Estimates, from a fitted model

# ML-estimated coefficient of thermal conductivity [W m⁻¹ K⁻¹]; ML-estimated T_m [K]; ML-estimated Debye temperature Θ_D [K]; ML-estimated volume per atom [Å³]
Sr3Ir2S7 | 2.06 1500 255 22.1
BeAs | 12.6 1400 481 14.75
Mg0.02BeAl1.98O4 | 26.2 2100 1031 8.15
CaNiGeO4 | 3.87 1900 492 12.21
Ni0.01Sn2Rh2.99S2 | 4.48 1300 291 17.42
AsRhSe4 | 3.20 970 219 22.2
AuAs2 | 15.0 890 225 20.1
BaBeBi2 (I4/mmm, #139) | 10.1 1100 163 30.7
Zn0.7Pt0.3Cl2 | 1.47 640 178 23.8
CsTl2I3 | 0.282 680 94.8 43.5
Sc0.99Yb0.01BO3 | 21.8 1900 716 10.02
LiCu2SbS4 | 2.64 980 308 20.1
dysprosium indate | 9.1 2300 406 13.99
NaH4BrO2 (P21/c, #14) | 1.56 510 264 13.14
CsCaBi | 1.07 1200 141 42.7
Ta3.8Nb0.2C2.68 | 29.7 3300 467 12.50
Li2AgAs | 2.29 1100 300 16.04
In0.9Ga0.1GeTe3 | 0.66 850 166 31.3
YbBi2PtO | 3.66 1300 150 21.8
K3ErBr6 | 0.80 970 146 35.5
Co2SiO5 | 7.0 1700 569 10.34
Ni2Sn | 29.7 1300 309 13.53
K3SiO3(ClH2) | 1.16 820 302 16.99
Cd0.88Zn0.12Te | 2.47 1300 165 32.7
K3AgS2 | 1.46 1000 195 31.6
VFeP | 11.9 1800 601 11.75
ZnSiP1.65As0.35 | 11.6 1600 436 19.36
Ti0.5Zr0.5PCo | 7.5 2000 551 13.30
AgNdS2 | 1.01 1500 249 22.3
CuSbSeO2 | 1.48 900 248 16.50
Rb2Bi8S13 | 0.63 1000 182 27.2
Sc0.11Al0.89N | 9.8 2400 863 10.79